Estimates for ideal, clean interfaces

At the surrogate r²SCAN+rVV10 level, the CuI(111)A (F-43m)/GaSb(111)A (F-43m) interface shows a work of separation of 0.54 J m-2.
At the surrogate r²SCAN+rVV10 level, the HfB12(100) (Fm-3m)/Ba3GeO(010) (Pnma) interface (remark: this method failed a lab check: work of separation) shows a work of separation of 1.74 J m-2.
At the surrogate r²SCAN+rVV10 level, Im-3m W(100) on P2/c ScTaO4(010) (remark: this method failed a lab check: work of separation) shows a work of separation of 2.11 J m-2.
According to surrogate r²SCAN+rVV10, the Ta(110) (Im-3m)/HoMg(100) (Pm-3m) interface has a work of separation of 2.94 J m-2.
According to surrogate r²SCAN+rVV10, the Ca3Ti2O7(100) (Cmc2_1)/NaYS2(10-14) (R-3m) interface has a work of separation of 1.53 J m-2.
At the surrogate r²SCAN+rVV10 level, Fm-3m NaBr(100) on I-42d CdSnAs2(110) shows a work of separation of 0.29 J m-2.
At the surrogate r²SCAN+rVV10 level, the Co2FeAl(111) (Fm-3m)/Nb2Se(001) (C2/m) interface shows a work of separation of 2.32 J m-2.
According to surrogate r²SCAN+rVV10, P4/mmm Sr2Nb5O9(001) on R-3m Cs2O(10-14) (remark: this method failed a lab check: work of separation) has a work of separation of 1.83 J m-2.